Machine-learning estimates, not calculations

With ML-HSE06, we obtain for the nearest-neighbour pair of a single Sn atom replacing Si and the La_Si substitutional defect in β-Si3N4 (remark: shallow levels aren't counted) a position of the +1/0 level above the VBM of 0.62 eV. Calculations on the In_Hf-Na_i pair in monoclinic HfO2 (P21/c) with estimated HSE06 (remark: shallow levels aren't counted) yield a +1/0 ionization level above the VBM of 0.33 eV. With surrogate HSE06, we obtain for the S interstitial in the first coordination shell of Mg substituting for Zn in zinc-blende ZnS (remark: shallow levels aren't counted) a transition level above valence band (+1/0) of 0.48 eV. With estimated HSE06, we obtain for the As_B-C_i complex in BN (F-43m) (remark: shallow levels aren't counted) a +3/+2 ionization level above the VBM of 0.25 eV. Calculations on the nearest-neighbour configuration of Sr occupying one W site and substitutional B on the W site in tungstenite (WS2) (P63/mmc) with ML-estimated HSE06 (remark: shallow levels aren't counted) yield a transition level above valence band (-2/-3) of 1.36 eV. With ML-HSE06, we obtain for the Al_O-V_Al complex in alpha-Al2O3 (remark: shallow levels aren't counted) a location of ε(+2/0) above the valence band edge of 3.25 eV. With ML-estimated HSE06, we obtain for Nb on Si's site next to interstitial O in alpha-quartz SiO2 (P3221) (remark: shallow levels aren't counted) a location of ε(+1/0) above the valence band edge of 2.18 eV. Calculations on Ge replacing a Sn atom paired with interstitial O in rutile SnO2 with ML-HSE06 (remark: shallow levels aren't counted) yield an energy of the 0/-2 transition above the valence band top of 2.79 eV. Calculations on P occupying one C site adjacent to a vacant Si site in 4H-SiC with ML-predicted HSE06 (remark: shallow levels aren't counted) yield a transition level above valence band (+1/0) of 0.45 eV. Calculations on a complex of a gallium atom occupying a titanium site and sodium at a titanium site in anatase TiO2 with surrogate HSE06 (remark: shallow levels aren't counted) yield a ε(-2/-4) referenced to the valence band edge of 1.74 eV. Calculations on a complex of a Be_Zr substitution and a Cl_O substitution in monoclinic ZrO2 (P21/c) with estimated HSE06 (remark: shallow levels aren't counted) yield a transition level for +3/+1 relative to the VBM of 0.7 eV. With surrogate HSE06, we obtain for a complex of Mg on the Ga site and a Ni atom at an interstitial site in zinc-blende GaAs (F-43m) (remark: shallow levels aren't counted) a transition level above valence band (0/-1) of 0.55 eV. Calculations on I on N's site next to a vacancy of O in sinoite (Si2N2O) with ML-HSE06 (remark: shallow levels aren't counted) yield a +4/+2 level, VBM-referenced of 0.15 eV. With ML-estimated HSE06, we obtain for a Zn_Ce substitution paired with a missing O atom in ceria (CeO2) (Fm-3m) (remark: shallow levels aren't counted) a position of the +2/0 level above the VBM of 0.85 eV. With surrogate HSE06, we obtain for the nearest-neighbour configuration of La at a site normally held by In and a single Ti atom replacing In in zinc-blende InP (F-43m) (remark: shallow levels aren't counted) a +1/0 level relative to the VBM of 1.06 eV. Calculations on a vacant S site beside a Li atom occupying a Mo site in bulk 2H-MoS2 with ML-HSE06 (remark: shallow levels aren't counted) yield a -1/-2 ionization level above the VBM of 0.97 eV.